Surrogate-model predictions

At the ML-predicted r²SCAN+rVV10 level, YbPd(110) (Pm3̄m) deposited on RuO₂(100) (P4₂/mnm) shows a work of separation per unit area of 2.56 J/m².

At the ML-predicted r²SCAN+rVV10 level, LaS(100) (Fm3̄m) deposited on SiC(100) (F4̄3m) (remark: this method failed a lab check: work of separation) shows a work of separation per unit area of 3.35 J/m².

At the ML-predicted r²SCAN+rVV10 level, LuMg(100) (Pm3̄m) deposited on Ca₄Bi₂O(001) (I4/mmm) (remark: this method failed a lab check: work of separation) shows a work of separation per unit area of 1 J/m².

At the ML-predicted r²SCAN+rVV10 level, Imma BaAg2(011) on Im-3m Na(100) shows a work of separation per unit area of 0.6 J/m².

At the ML-predicted r²SCAN+rVV10 level, Ti₅Si₃(101̄0) (P6₃/mcm) deposited on Sr₃BiN(110) (Pm3̄m) (remark: this method failed a lab check: work of separation) shows a work of separation per unit area of 2.07 J/m².

According to ML-predicted r²SCAN+rVV10, Bi₂O₂Te(112) (I4/mmm) deposited on SrIn₂P₂(0001) (P6₃/mmc) has a work of separation per unit area of 1.12 J/m².

At the ML-predicted r²SCAN+rVV10 level, Ta(100) (Im3̄m) deposited on Ca₄P₂O(001) (I4/mmm) (remark: this method failed a lab check: work of separation) shows a work of separation per unit area of 1.32 J/m².

At the ML-predicted r²SCAN+rVV10 level, Ti₅Te₄(110) (I4/m) deposited on Ta(100) (Im3̄m) shows a work of separation per unit area of 2.01 J/m².

According to ML-predicted r²SCAN+rVV10, NbGe₂(101̄0) (P6₂22) deposited on ScF₃(110) (Pm3̄m) (remark: this method failed a lab check: work of separation) has a work of separation per unit area of 0.9 J/m².

According to ML-predicted r²SCAN+rVV10, W(110) (Pm3̄n) deposited on TaNi₃(010) (Pmmn) has a work of separation per unit area of 5.38 J/m².

According to ML-predicted r²SCAN+rVV10, NbGa₃(001) (I4/mmm) deposited on AgScSe₂(101̄2) (P3̄m1) (remark: this method failed a lab check: work of separation) has a work of separation per unit area of 1.53 J/m².

According to ML-predicted r²SCAN+rVV10, TbHg(100) (Pm3̄m) deposited on Ti₃AlC₂(0001) (P6₃/mmc) has a work of separation per unit area of 3.17 J/m².

At the ML-predicted r²SCAN+rVV10 level, Ti₂GaN(0001) (P6₃/mmc) deposited on AgInTe₂(110) (I4̄2d) (remark: this method failed a lab check: work of separation) shows a work of separation per unit area of 2.54 J/m².

At the ML-predicted r²SCAN+rVV10 level, CuAlTe₂(110) (I4̄2d) deposited on Ca₂PI(101̄4) (R3̄m) shows a work of separation per unit area of 0.67 J/m².

At the ML-predicted r²SCAN+rVV10 level, Ag₃Sn(100) (Pmmn) deposited on SrMg₂As₂(0001) (P3̄m1) (remark: this method failed a lab check: work of separation) shows a work of separation per unit area of 0.94 J/m².

According to ML-predicted r²SCAN+rVV10, Mo₃Te₄(011̄2) (R3̄) deposited on SiO₂(100) (P4₁2₁2) (remark: this method failed a lab check: work of separation) has a work of separation per unit area of 1.31 J/m².

At the ML-predicted r²SCAN+rVV10 level, the interface between CoAl(110) and Y₂O₃(110) (remark: this method failed a lab check: a work of adhesion's change between two substrates) shows an interface separation energy of 1.78 J/m².

According to ML-predicted r²SCAN+rVV10, TiO₂(112) (I4₁/amd) deposited on LiBr(100) (Fm3̄m) has a work of separation per unit area of 0.68 J/m².

According to ML-predicted r²SCAN+rVV10, LaMg₃(111) (Fm3̄m) deposited on NaInS₂(101̄4) (R3̄m) (remark: this method failed a lab check: work of separation) has a work of separation per unit area of 1.76 J/m².

At the ML-predicted r²SCAN+rVV10 level, the interface between Pd(111) and Sr-terminated SrSnO₃(010) (remark: this method failed a lab check: a work of adhesion's change between two substrates) shows an interface separation energy of 1.03 J/m².

At the ML-predicted r²SCAN+rVV10 level, BN(110) (F4̄3m) deposited on Rb₂S(110) (Fm3̄m) shows a work of separation per unit area of 0.44 J/m².

According to ML-predicted r²SCAN+rVV10, Pm-3m VRh3(100) on Ima2 Sr2In2O5(100) (remark: this method failed a lab check: work of separation) has a work of separation per unit area of 2.83 J/m².

At the ML-predicted r²SCAN+rVV10 level, AlAs(110) (F4̄3m) deposited on GaP(100) (F4̄3m) shows a work of separation per unit area of 1.11 J/m².

At the ML-predicted r²SCAN+rVV10 level, MgB₂(101̄1) (P6/mmm) deposited on Li₃Sb(100) (Fm3̄m) (remark: this method failed a lab check: work of separation) shows a work of separation per unit area of 1.19 J/m².

According to ML-predicted r²SCAN+rVV10, NiAl(110) on Ta2Si(101) (CuAl2 structure) (remark: this method has passed no lab check, and failed one on pairs that react) has an interface separation energy of 3.62 J/m².

According to ML-predicted r²SCAN+rVV10, Fm-3m Na2S(111) on F-43m ZnS(100) has a work of separation per unit area of 0.73 J/m².

According to ML-predicted r²SCAN+rVV10, ErAs(100) (Fm3̄m) deposited on Ta₂B(001) (I4/mcm) has a work of separation per unit area of 3.04 J/m².

At the ML-predicted r²SCAN+rVV10 level, Ta₂AlC(0001) (P6₃/mmc) deposited on InTe(100) (Fm3̄m) shows a work of separation per unit area of 2.57 J/m².

At the ML-predicted r²SCAN+rVV10 level, PdCoO₂(0001) (R3̄m) deposited on ScGe(001) (Cmcm) shows a work of separation per unit area of 4.23 J/m².

At the ML-predicted r²SCAN+rVV10 level, In₂O₃(100) (Ia3̄) deposited on BaS₃(001) (P4̄2₁m) shows a work of separation per unit area of 1.15 J/m².

According to ML-predicted r²SCAN+rVV10, Cr₃Si(111) (Pm3̄n) deposited on TmIn₃(100) (Pm3̄m) has a work of separation per unit area of 3.15 J/m².

According to ML-predicted r²SCAN+rVV10, FeNi(101) (P4/mmm) deposited on MnAl(001) (P4/mmm) has a work of separation per unit area of 4.14 J/m².